# Predictions of a model fitted to DFT for materials that may not exist (not simulated directly)

compound, space group, theory, states at the Fermi level [per eV per atom]
In₁₄IrSn, #187, ML-r2SCAN, 0.431